Surrogate-model predictions

Vacancy-mediated Ag diffusion in Al2O3 in R-3c (corundum, on Al's site, paired with a vacancy of Al, charge -5) was studied in ML-r2SCAN, where its kinetic barrier to long-range diffusion equals 2.32 eV.